Estimates for ideal, clean interfaces

Within estimated r²SCAN+rVV10, P63/mmc WB2(0001) on Fm-3m InTe(111) is found to have an ideal work of separation of 2.3 J/m2.

a cubic HoTl(100)/rhombohedral Bi₄Se₃(0001) stack was studied in estimated r²SCAN+rVV10, where its ideal work of separation equals 2.65 J/m2.

Within estimated r²SCAN+rVV10, a cubic Ta(110)/orthorhombic Ag₂SeO₄(011) stack (remark: this method failed a lab check: work of separation) is found to have an ideal work of separation of 4.69 J/m2.

Within estimated r²SCAN+rVV10, a rhombohedral Bi(0001)/rhombohedral NaYS₂(0001) stack (remark: this method failed a lab check: work of separation) is found to have an ideal work of separation of 0.31 J/m2.

Within estimated r²SCAN+rVV10, Pm-3m YPd3(111) on Pnnm PtGe2(010) is found to have an ideal work of separation of 2.6 J/m2.

Within estimated r²SCAN+rVV10, a tetragonal Sn(110)/orthorhombic PdSi(011) stack is found to have an ideal work of separation of 1.53 J/m2.

a rhombohedral Bi(0001)/cubic NbIr₃(100) stack was studied in estimated r²SCAN+rVV10, where its ideal work of separation equals 2.77 J/m2.

a trigonal InSiTe₃(0001)/rhombohedral KErS₂(0001) stack was studied in estimated r²SCAN+rVV10, where its ideal work of separation equals 0.3 J/m2.

Within estimated r²SCAN+rVV10, the interface between NiAl(110) and Al-terminated V₂AlC(0001) (remark: this method has passed no lab check, and failed one on pairs that react) is found to have an ideal work of separation of 3.09 J/m2.

an orthorhombic Si₂N₂O(110)/orthorhombic NaAlF₄(010) stack was studied in estimated r²SCAN+rVV10, where its ideal work of separation equals 0.91 J/m2.

Within estimated r²SCAN+rVV10, a cubic TbAs(100)/cubic Si(100) stack (remark: this method failed a lab check: work of separation) is found to have an ideal work of separation of 1.37 J/m2.

Within estimated r²SCAN+rVV10, R-3m LiPb(11-20) on Pca21 HfO2(100) (remark: this method failed a lab check: work of separation) is found to have an ideal work of separation of 0.84 J/m2.

Within estimated r²SCAN+rVV10, a cubic GaSb(100)/cubic PbS(110) stack is found to have an ideal work of separation of 0.8 J/m2.

Within estimated r²SCAN+rVV10, the interface between Os(0001) and LaOCl(001) (remark: this method failed a lab check: a work of adhesion's change between two substrates) is found to have an ideal work of separation of 0.67 J/m2.

Within estimated r²SCAN+rVV10, the interface between Pt(111) and Ta₂O₅(111) (remark: this method failed a lab check: a work of adhesion's change between two substrates) is found to have an ideal work of separation of 1.05 J/m2.

Within estimated r²SCAN+rVV10, a trigonal Ta₂C(0001)/rhombohedral TlBiS₂(0001) stack (remark: this method failed a lab check: work of separation) is found to have an ideal work of separation of 0.84 J/m2.

a hexagonal LaGa₂(10-11)/cubic Na(110) stack was studied in estimated r²SCAN+rVV10, where its ideal work of separation equals 0.97 J/m2.

a hexagonal Tm(10-10)/tetragonal Zr₃Ge(100) stack was studied in estimated r²SCAN+rVV10, where its ideal work of separation equals 2.8 J/m2.

Within estimated r²SCAN+rVV10, a tetragonal Ti₅Te₄(100)/hexagonal Be(0001) stack is found to have an ideal work of separation of 0.6 J/m2.

Within estimated r²SCAN+rVV10, Fd-3m LaRu2(110) on P42/n Zr3Si(110) is found to have an ideal work of separation of 4.34 J/m2.

Within estimated r²SCAN+rVV10, an orthorhombic Pd₃B(001)/cubic ScB₁₂(110) stack is found to have an ideal work of separation of 3.73 J/m2.

I4/mcm CoSn2(110) on Fm-3m ScAs(100) was studied in estimated r²SCAN+rVV10, where its ideal work of separation equals 1.01 J/m2.

Within estimated r²SCAN+rVV10, a hexagonal Hf(0001)/cubic LiF(100) stack (remark: this method failed a lab check: work of separation) is found to have an ideal work of separation of 0.61 J/m2.

Within estimated r²SCAN+rVV10, a hexagonal Er(10-10)/hexagonal Zr₃Al₃C₅(0001) stack is found to have an ideal work of separation of 3.05 J/m2.